Machine-learning estimates, not calculations

film of cubic BaMoO₃(110) on monoclinic Nb₂O₅(001)
functional: ML-r2SCAN+rVV10
remark: this method failed a lab check: work of separation
separation work: 1.6 J m-2

film of rhombohedral Bi₂Se₃(0001) on cubic AlAs(111)B
functional: ML-r2SCAN+rVV10
separation work: 0.3 J m-2

film of hexagonal Ti₂AlC(0001) on hexagonal YbSi₂(101̄1)
functional: ML-r2SCAN+rVV10
separation work: 3.5 J m-2

film of tetragonal Mo₅Ge₃(110) on orthorhombic Al₂TiO₅(010)
functional: ML-r2SCAN+rVV10
remark: this method failed a lab check: work of separation
separation work: 1.3 J m-2

film of tetragonal Nb₃Si₂(100) on cubic PtAl(100)
functional: ML-r2SCAN+rVV10
separation work: 3.3 J m-2

film of cubic YB₁₂(100) on tetragonal Si₃Ge(112) [diamond structure (110)]
functional: ML-r2SCAN+rVV10
remark: this method failed a lab check: work of separation
separation work: 2.4 J m-2

Im-3m Ra(110) on P6/mmm TaB2(0001)
functional: ML-r2SCAN+rVV10
separation work: 2.5 J m-2

film of cubic BN(110) on cubic SrS(100)
functional: ML-r2SCAN+rVV10
separation work: 0.5 J m-2

film of tetragonal MnGa(001) on rhombohedral RbNdSe₂(101̄1)
functional: ML-r2SCAN+rVV10
remark: this method failed a lab check: work of separation
separation work: 1 J m-2

film of orthorhombic NiSi(001) on cubic MgCu₂(100)
functional: ML-r2SCAN+rVV10
separation work: 3.4 J m-2

F-43m TiPtGe(110) on Pnma YAlO3(100)
functional: ML-r2SCAN+rVV10
separation work: 1.9 J m-2

P6/mmm HfB2(10-11) on P63/mmc Ru(10-10)
functional: ML-r2SCAN+rVV10
separation work: 4.7 J m-2